## Na2PbS2 in P-3m1, Ho on Pb's site
ML-HSE06 results
remark: further charges may be stable; 4f levels left out
(+1/0) charge transition level above the VBM: 2.3 eV

## (021) Ta2SbTe2S2 surface in No. 63
ML-RPBE results
hydrogen adsorption energy calculated with the RPBE functional: 0.2 eV

## Zr0.9Sm0.1O1.95/1L-WSe2
ML-r2SCAN with hybrid band edges results
remark: a learned potential made the glass; this method failed a lab check; 4f levels left out
electron tunneling barrier: 1.3 eV

## glassy Y–Hf–O (18.6 at.% Y, 17.9 at.% Hf and 63.6 at.% O)
ML-r2SCAN+rVV10 results
remark: a learned potential made the glass
formation energy: -3.8 eV atom⁻¹